Estimates, from a fitted model

Parameter used for Pt3N — ML-estimated C44: 59 GPa